# Values estimated by a neural network for materials that may not exist (not first-principles results)

Q: What does ML-r2SCAN give for Ni₃Ga [Fm3̄m]?
A: The rigidity modulus is 75 GPa.